{"compound": "elemental silver (Ag)", "system": "dilute Bi dopant", "method": "ML-r²SCAN", "heat of solution with respect to the pure elemental solute [eV]": 0.58}
{"compound": "lead thulium copper selenide PbTmCuSe3", "space_group": "Pnma, No. 62", "system": "(012) slab", "method": "ML-r2SCAN+rVV10", "specific surface energy [J/m2]": 0.60}
{"compound": "Ca2La2Al3Ga3O14", "space_group": "P6_3/mmc, No. 194", "system": "temperature: 300 K", "method": "ML-r²SCAN", "lattice thermal conductivity κl in the absence of isotopic disorder [W/m-K]": 3.09}
{"compound": "holmium terbium oxide HoTbO3", "space_group": "Pnma, No. 62", "method": "ML-HSE", "high-frequency relative permittivity": 3.88}
{"compound": "In3(BF4)2", "space_group": "R-3m, No. 166", "method": "ML-r²SCAN", "compression modulus [GPa]": 16.1}
{"compound": "Hg0.125Zn0.6875Cd0.1875S0.3125Se0.6875/In0.5Al0.5P on GaAs(001)", "method": "ML-HSE06+SOC", "remark": "this method failed a lab check", "Ec(second layer) - Ec(first layer) [eV]": 0.53}
{"compound": "4H-SiC covered by a-Ge0.9Yb0.1O1.95", "method": "ML-r2SCAN with hybrid band edges", "remark": "a learned potential made the glass; this method failed a lab check", "conduction band offset (CBO, the insulator minus the semiconductor) [eV]": -0.01}
{"compound": "Mg-Ni-Zn compound Mg2Ni2Zn", "space_group": "P4/mbm, No. 127", "method": "ML-r²SCAN", "G [GPa]": 41.2}
{"compound": "melt-quenched amorphous zirconium tantalum silicon yttrium oxide (Ta/(Zr+Ta+Si+Y) = 0.24, Si/(Zr+Ta+Si+Y) = 0.23, Y/(Zr+Ta+Si+Y) = 0.12)", "method": "ML-r2SCAN with HSE06's shift", "remark": "a learned potential made the glass; this method failed a lab check", "predicted optical gap E_opt from Tauc extrapolation [eV]": 5.09}
{"compound": "manganese tantalum nitride Mn2TaN2", "space_group": "P4/nmm, No. 129", "method": "ML-r²SCAN", "compression modulus [GPa]": 191}
{"compound": "Sr4SbNTe", "space_group": "Cmcm, No. 63", "method": "ML-r2SCAN+rVV10", "E_form [eV atom⁻¹]": -1.37}
{"compound": "NbSiBi", "space_group": "P4/nmm, No. 129", "system": "(112) slab", "method": "ML-r²SCAN", "work function Φ [eV]": 4.31}
{"compound": "BaLa on top of a-SiO2", "method": "ML-r²SCAN", "remark": "a learned potential made the glass; this method failed a lab check", "effective metal work function [eV]": 2.83}
{"compound": "Zn-W compound ZnW3", "space_group": "Imma, No. 74", "system": "(101) slab", "method": "ML-r²SCAN", "specific surface energy [J/m2]": 2.96}
{"compound": "amorphous Si69Al20Y11 oxynitride with 20% N", "method": "ML-r²SCAN", "remark": "a learned potential made the glass", "per-atom formation energy [eV atom⁻¹]": -2.61}
{"compound": "Y3GeN", "space_group": "Pm-3m, No. 221", "system": "(111) slab", "method": "ML-r2SCAN+rVV10", "specific surface energy [J/m2]": 1.30}
{"compound": "La (111) bonded to HfC (001)", "method": "ML-r2SCAN+rVV10", "remark": "this method failed a lab check", "work of separation [J/m2]": 2.22}
{"compound": "Mo (110) bonded to ZnGa2O4 (001)", "method": "ML-r2SCAN+rVV10 with HSE06 band edges", "n-type Schottky barrier [eV]": 0.58}
{"compound": "BaIr10Rh2", "space_group": "Fmmm", "method": "ML-r²SCAN", "G [GPa]": 114}
{"compound": "barium gold zinc carbide Ba2Au4Zn3C", "space_group": "P-4m2, No. 115", "method": "ML-r²SCAN", "predicted band-gap energy [eV]": 0.00}
{"compound": "strontium calcium oxide SrCa3O4", "space_group": "R-3m, No. 166", "method": "ML-HSE", "predicted band-gap energy [eV]": 5.04}
{"compound": "Hf4ZnPbO10", "space_group": "Cmcm", "system": "interstitial O, in the growth that favours it most", "method": "ML-r2SCAN with HSE06 band edges", "remark": "further charges may be stable", "defect formation energy E^f for a mid-gap Fermi level [eV]": 0.88}
{"compound": "Au(111) on B-ended ScB2(11−21) (aluminium diboride structure)", "method": "ML-r2SCAN+rVV10", "remark": "this method failed a lab check", "work of separation [J/m2]": 2.83}
{"compound": "hafnium zirconium oxide Hf2ZrO6", "space_group": "C2/c, No. 15", "system": "(11-2) slab", "method": "ML-r²SCAN", "ionization energy [eV]": 7.04}
{"compound": "CeTl2Cu2SiSnSe8", "space_group": "P-1", "method": "ML-r²SCAN", "high-frequency relative permittivity": 8.7}
{"compound": "Zn2SiTe4", "space_group": "P-42m, No. 111", "method": "ML-HSE", "predicted band-gap energy [eV]": 1.22}
{"compound": "GaSb0.75As0.25/GaSb0.3125P0.6875 heterostructure, (110) orientation, at the in-plane lattice constant of InP", "method": "ML-HSE06+SOC", "remark": "this method failed a lab check", "Ev(first layer) - Ev(second layer) [eV]": 0.38}
{"compound": "amorphous Nb0.5Ho0.5O1.22N0.52 on GaN", "method": "ML-r2SCAN with hybrid band edges", "remark": "a learned potential made the glass; this method failed a lab check; 4f levels left out", "conduction band offset (CBO, the insulator minus the semiconductor) [eV]": 0.51}
{"compound": "Pm-3m SrTiO3(100) on Cmc21 Ag2GeS3(100)", "method": "ML-r2SCAN+rVV10 with HSE06 band edges", "Ev(film) - Ev(substrate) [eV]": -1.06}
{"compound": "tantalum palladium ruthenium carbide Ta3Pd4Ru3C5", "space_group": "P2/m, No. 10", "system": "(100) slab", "method": "ML-r²SCAN", "work function Φ [eV]": 4.75}
{"compound": "Sm2PoSb3I6Cl7", "space_group": "Fmmm, No. 69", "method": "ML-r2SCAN+rVV10", "hole effective mass mp* [m₀]": 0.63}
{"compound": "Nb3Lu on top of a-Al2O3, with 7 interfacial O atoms per nm²", "method": "ML-r²SCAN", "remark": "a learned potential made the glass; this method failed a lab check", "effective metal work function [eV]": 3.52}